Within ML-HSE06+SOC, In0.75Ga0.25As0.8125Sb0.1875/Al0.5625Ga0.4375Sb on InAs(001) (remark: this method failed a lab check) is found to have a band offset CBM(second layer) − CBM(first layer) of 1.3 eV. AgRbSeO₄ (P6₃) was studied in ML-r²SCAN, where its CBM effective mass equals 0.5 m₀. The (010) surface of Zn2InNbN4 (Pmn21) (from the bulk band edges) was studied in ML-HSE06, where its valence band maximum below the vacuum level equals 6.3 eV. Within ML-r²SCAN+rVV10, PbLa₆Te₂ (P6̄2m) is found to have an unscreened plasma frequency of 1.9 eV. SrO₂(001) (I4/mmm) with an AlPO₄(101̄0) (P3₁21) overlayer was studied in ML-r²SCAN+rVV10 (remark: this method failed a lab check), where its ideal work of separation (W_sep) equals 0.5 J/m^2. Zr₅Ge₃ on an InAs(110) substrate was studied in ML-r²SCAN, where its interfacial energy σ equals 0.1 J/m^2. Within ML-r²SCAN+rVV10, monolayer ZrSe₂/PtTe is found to have a work of adhesion W_adh for rigid separation of 0.3 J/m^2. AgYCaSe₃ (P2₁/m) was studied in ML-r²SCAN+rVV10, where its bulk modulus K equals 52 GPa. Within ML-r²SCAN+rVV10, CuRuScTe (F4̄3m) is found to have a bulk modulus K of 140 GPa. amorphous Si67Cr33 oxide was studied in ML-r²SCAN with HSE06's shift (remark: a learned potential made the glass; this method failed a lab check), where its predicted Tauc band gap equals 4.3 eV. AlCa₅ (C2/m) was studied in ML-r²SCAN, where its unscreened plasma frequency equals 2.9 eV. Within ML-r²SCAN+rVV10, Ge(100) (Fd3̄m) with a Ni₃Se₂(101̄1) (R32) overlayer (remark: this method failed a lab check) is found to have an ideal work of separation (W_sep) of 1.2 J/m^2.